# Properties predicted by machine learning for real and hypothetical materials (not first-principles results)

| crystal | symmetry | system | functional | remark | result |
|---|---|---|---|---|---|
| Ag2UO4 | Pbam | at 300 K | ML-DFT (r2SCAN) | - | phonon thermal conductivity of the isotopically pure crystal 1.7 W/(m·K) |
| glassy B₀.₇₂Hf₀.₂₈O₁.₆₄ | - | - | ML-r²SCAN+rVV10 | a learned potential made the glass | Young's modulus (Y) 63 GPa |
| Au(001) on Y2Si2O7(110) (thortveitite structure) | - | - | ML-r²SCAN+rVV10 with HSE06 band edges | - | electron injection barrier 3.2 eV |
| Zn₂AgBO₄(112) | I4̄2m, no. 121 | - | ML-DFT (r2SCAN) | - | ionization potential 5.7 eV |